{"compound": "amorphous SiO2-Y2O3-Al2O3 (molar ratio 75:15.6:9.4)", "method": "ML-r2SCAN with HSE06's shift", "remark": "a learned potential made the glass; this method failed a lab check", "predicted band gap energy by the Tauc method [eV]": 6.54}
{"compound": "amorphous Te72Ge16Sb12", "method": "ML-r2SCAN with HSE06's shift", "remark": "a learned potential made the glass; this method failed a lab check", "predicted band gap energy by the Tauc method [eV]": 0.55}